Rough figures, taken from calculations and perturbed at random

Q: What does approximate HSE06 give for the Mg_Ga-S_N pair in wurtzite GaN?
A: The binding energy with pair and constituents neutral is 3.52 eV.

Task: estimate the approximate HSE06 result for substitutional Si on the Al sublattice beside S on the N site in wurtzite AlN.
Answer: binding energy in the neutral charge state 1.42 eV

Q: What does approximate HSE06 give for the 1NN complex of W occupying one In site with an interstitial O atom in bixbyite In2O3 (Ia-3)?
A: The binding energy (positive if they attract) (Fermi level at the conduction band's bottom) is 3.3 eV.

Q: What does approximate HSE06 give for a complex of C on the Al sublattice and the Al vacancy at nearest-neighbour separation in alpha-Al2O3 (R-3c) (remark: v_Al can rearrange into a lower defect)?
A: The association energy for C_Al(+1) + v_Al(-2) → C_Al–v_Al(-1) is 2.11 eV.

Task: estimate the approximate HSE06 result for Ta occupying one Hf site in the first coordination shell of Zr at a site normally held by Hf in polar orthorhombic HfO2.
Answer: fixed-charge binding energy for Ta_Hf(-1) + Zr_Hf(0) → Ta_Hf–Zr_Hf(-1) 0.6 eV

Task: estimate the approximate HSE06 result for calcium in place of one yttrium atom beside calcium in place of one yttrium atom in cubic Y2O3 (remark: the host may rearrange around Ca_Y–Ca_Y(+1); the host may rearrange around Ca_Y(+1)).
Answer: binding energy (positive if they attract) (Fermi level at the host's own trapped hole's level) 0.47 eV

Q: What does approximate HSE06 give for Y at a site normally held by Zr immediately neighbouring the O vacancy in zircon, ZrSiO4?
A: The binding energy with the Fermi level at the valence band's top is 0.95 eV.

Q: What does approximate HSE06 give for a single Na interstitial with Ga at a site normally held by Si as its nearest neighbour in alpha-quartz SiO2 (P3221)?
A: The binding energy (positive if they attract) (Ga_Si(0) + Na_i(+1) → Ga_Si–Na_i(+1)) is 0.1 eV.

Task: estimate the approximate HSE06 result for a vacancy on the oxygen site beside a missing indium atom in InGaZnO4 (P2/m) (an ordered alloy).
Answer: complex binding energy with E_F at mid-gap 2.67 eV

Task: estimate the approximate HSE06 result for a hydrogen interstitial beside germanium on the lanthanum site in hexagonal La2O3 (remark: some electrons of Ge_La–H_i(-3) may be the host's own; the host may rearrange around Ge_La–H_i(-3)).
Answer: binding energy for Ge_La(-2) + H_i(-1) → Ge_La–H_i(-3) -0.23 eV

Task: estimate the approximate HSE06 result for P on Si's site next to a vacancy of C in 4H-SiC.
Answer: pair binding energy (P_Si(+1) + v_C(+1) → P_Si–v_C(+2)) 0.14 eV

Task: estimate the approximate HSE06 result for a nearest-neighbor pair of zinc on the silicon site and arsenic on the silicon site in diamond cubic Si (Fd-3m).
Answer: binding energy for As_Si(+1) + Zn_Si(0) → As_Si–Zn_Si(+1) 0.63 eV